Rough figures, taken from calculations and perturbed at random

At the approximate HSE06 level, a carbon atom occupying an oxygen lattice site next to a missing oxygen atom (C_O–v_O) in monoclinic hafnium oxide shows a transition level below conduction band (-1/-2) of 0.84 eV.